Formula & Space group & Theory & Shear elastic modulus [GPa] \\
\hline
Ba2Ti4Fe5CoGe4Rh2 & P3m1 & ML-r2SCAN meta-GGA & 47 \\
CaBi$_{2}$O$_{4}$ & #2 & ML-r2SCAN meta-GGA & 21 \\
AgCu$_{7}$Ga$_{2}$V$_{3}$Nb & #10 & ML-r2SCAN meta-GGA & 53 \\
Sn$_{3}$PtCa$_{2}$ & #8 & ML-r2SCAN meta-GGA & 22 \\